Surrogate-model predictions

tetragonal VNi3(001)/cubic aluminum phosphide (100) interface by ML-estimated r2SCAN+rVV10 (remark: this method failed a lab check: work of separation) => work of separation (WoS) 3.53 J/m^2
Co(0001) on Re-ended ReB2(0001) (rhenium diboride structure) by ML-estimated r2SCAN+rVV10 (remark: this method has passed no lab check, and failed one on pairs that react) => interfacial cleavage energy 5.21 J/m^2
fluorite-type praseodymium dihydride (110)/cubic Ba3SnO(110) interface by ML-estimated r2SCAN+rVV10 => work of separation (WoS) 0.8 J/m^2
tetragonal barium titanate (110)/cubic cesium chloride (110) interface by ML-estimated r2SCAN+rVV10 => work of separation (WoS) 0.76 J/m^2
MAX-phase Zr2InN(10-10)/rhombohedral nickel(II) sulfide (02-21) interface by ML-estimated r2SCAN+rVV10 => work of separation (WoS) 2.28 J/m^2
fcc aluminum(111)/hexagonal terbium(10-11) interface by ML-estimated r2SCAN+rVV10 => work of separation (WoS) 2.44 J/m^2
Fm-3m NaI(100) on P-3m1 HfSe2(0001) by ML-estimated r2SCAN+rVV10 => work of separation (WoS) 0.21 J/m^2
cubic Ba3SnO(111)/cubic SrTl(100) interface by ML-estimated r2SCAN+rVV10 => work of separation (WoS) 1.36 J/m^2
F-43m InAs(110) on R-3m BaTiF6(01-12) by ML-estimated r2SCAN+rVV10 => work of separation (WoS) 0.26 J/m^2
tetragonal Mo5Ge3(101)/cubic Pd3Sn(111) interface by ML-estimated r2SCAN+rVV10 => work of separation (WoS) 3.06 J/m^2
fcc aluminum(100)/1T-PdTe2(0001) interface by ML-estimated r2SCAN+rVV10 => work of separation (WoS) 1.09 J/m^2
L-Mg2NF(101)/monoclinic aluminum niobate (001) interface by ML-estimated r2SCAN+rVV10 => work of separation (WoS) 1.14 J/m^2